Estimates, from a fitted model

Columns: ML-estimated direct gap [eV]; ML-estimated linear thermal expansion coefficient [10⁻⁶/K]; ML-estimated static dielectric constant; ML-estimated T_m [kelvin]
Pt0.97S1.85Se0.15 1.32 10.0 17.0 1300
Cu4TiS4 1.78 11.0 9.9 1300
Zr3Ca3P6N16 3.90 7.0 15.8 1900
FeTe0.84Se0.16 0.60 17.3 18.2 1200
Re0.01MoSe1.99 1.45 8.7 13.8 1500
N2H8Ir0.43Os0.57Cl6 2.14 27.3 5.1 470
Mg3CeSb3 [P63/mmc] 1.07 13.3 22.1 1300
Ge0.05Si0.95S2 3.97 10.4 6.0 1200
AgLuSrSe3 2.41 14.5 14.2 1500
Ga1.49Fe0.51O3 3.41 8.3 15.0 1700
SrTm0.92Yb0.08CuS3 2.53 13.7 13.4 1600
Si0.7Sn0.3 1.30 4.0 14.2 1100
AgYS2 3.06 11.1 14.1 1500
Li2GeS3 3.77 12.1 7.6 1000
SnBeK2Se4 2.82 27.5 8.9 1100
Sc1.85Fe0.15O3 3.80 8.0 15.4 2300